Compound, Symmetry, Method, Heat of formation [eV/atom]
Sr2Si4Sn2Pd2Pt, Fmmm, ML-r2SCAN, -0.60